{"formula": "FrRbAs3", "sg": "Fmmm, orthorhombic", "case": "(133) facet", "xc": "ML-DFT-r2SCAN", "ionization energy [eV]": 2.84}